According to ML-r²SCAN+rVV10 with HSE06 band edges, Fm-3m LiI(100) on Fm-3m RbBr(100), fit 2 has a valence offset (film less substrate) of 1.0 eV.
At the ML-r²SCAN+rVV10 with HSE06 band edges level, monoclinic As₂Se₃ (010) deposited on cubic Si (100) shows a valence offset (film less substrate) of -0.3 eV.
According to ML-r²SCAN+rVV10 with HSE06 band edges, orthorhombic GdScO₃ (110) deposited on GaSe (0001) (P6̄m2) (remark: 4f levels left out) has a valence offset (film less substrate) of -0.6 eV.
At the ML-r²SCAN+rVV10 with HSE06 band edges level, cubic LiCl (100) deposited on Ba₃Ta₂O₈ (0001) (R3̄m) shows a valence offset (film less substrate) of -0.4 eV.
At the ML-r²SCAN+rVV10 with HSE06 band edges level, cubic RbF (100) deposited on monoclinic As₂Se₃ (010) shows a valence offset (film less substrate) of -2.2 eV.
At the ML-r²SCAN+rVV10 with HSE06 band edges level, tetragonal PbTiO₃ (100) deposited on hexagonal TlInS₂ (101̄4), fit 2 shows a valence offset (film less substrate) of -1.1 eV.
According to ML-r²SCAN+rVV10 with HSE06 band edges, monoclinic InTaO₄ (010) deposited on monoclinic ZrO₂ (110) has a valence offset (film less substrate) of -0.6 eV.
At the ML-r²SCAN+rVV10 with HSE06 band edges level, tetragonal SnO₂ (100) deposited on rhombohedral Al₄C₃ (0001), fit 2 shows a valence offset (film less substrate) of -2.9 eV.
At the ML-r²SCAN+rVV10 with HSE06 band edges level, cubic Si (110) deposited on cubic ZrOS (110) shows a valence offset (film less substrate) of 2.2 eV.
According to ML-r²SCAN+rVV10 with HSE06 band edges, cubic CdS (110) deposited on orthorhombic RbO (011), fit 3 has a valence offset (film less substrate) of -1.7 eV.
At the ML-r²SCAN+rVV10 with HSE06 band edges level, R-3m Sr2NBr(0001) on R-3 MnTiO3(0001) shows a valence offset (film less substrate) of -0.5 eV.
According to ML-r²SCAN+rVV10 with HSE06 band edges, hexagonal MgMoN₂ (101̄2) deposited on rhombohedral NaTmS₂ (101̄4) (remark: 4f levels left out) has a valence offset (film less substrate) of 1.9 eV.
At the ML-r²SCAN+rVV10 with HSE06 band edges level, trigonal Ho₂O₂Se (0001) deposited on trigonal La₂O₃ (0001) (remark: 4f levels left out) shows a valence offset (film less substrate) of 2.1 eV.
At the ML-r²SCAN+rVV10 with HSE06 band edges level, cubic CuCl (110) deposited on rhombohedral Bi₂Te₃ (0001) shows a valence offset (film less substrate) of 0.0 eV.
According to ML-r²SCAN+rVV10 with HSE06 band edges, tetragonal WO₃ (001) deposited on hexagonal InGaO₃ (101̄2) has a valence offset (film less substrate) of -0.1 eV.
At the ML-r²SCAN+rVV10 with HSE06 band edges level, tetragonal LaOCl (001) deposited on hexagonal Si₃N₄ (0001) shows a valence offset (film less substrate) of -2.7 eV.
According to ML-r²SCAN+rVV10 with HSE06 band edges, tetragonal PbBrF (001) deposited on tetragonal PbTiO₃ (100) has a valence offset (film less substrate) of -2.0 eV.
According to ML-r²SCAN+rVV10 with HSE06 band edges, hexagonal InN (101̄0) deposited on trigonal SiO₂ (011̄1), fit 2 has a valence offset (film less substrate) of 2.7 eV.
According to ML-r²SCAN+rVV10 with HSE06 band edges, cubic K₂Pt (111) deposited on orthorhombic Bi₂S₃ (100) has a valence offset (film less substrate) of 1.4 eV.
At the ML-r²SCAN+rVV10 with HSE06 band edges level, tetragonal ZnP₂ (001) deposited on trigonal Nd₂O₃ (011̄1) (remark: 4f levels left out) shows a valence offset (film less substrate) of 2.0 eV.
At the ML-r²SCAN+rVV10 with HSE06 band edges level, rhombohedral Sr₂NI (101̄1) deposited on rhombohedral NaNO₃ (0001) shows a valence offset (film less substrate) of 3.7 eV.
According to ML-r²SCAN+rVV10 with HSE06 band edges, cubic NaCl (110) deposited on orthorhombic MoO₃ (100) has a valence offset (film less substrate) of 1.9 eV.
At the ML-r²SCAN+rVV10 with HSE06 band edges level, P-3m1 Li2CeN2(0001) on Pnma TaVO5(100) shows a valence offset (film less substrate) of 2.9 eV.
According to ML-r²SCAN+rVV10 with HSE06 band edges, tetragonal ZrGeO₄ (001) deposited on tetragonal CuInSe₂ (101) has a valence offset (film less substrate) of -3.4 eV.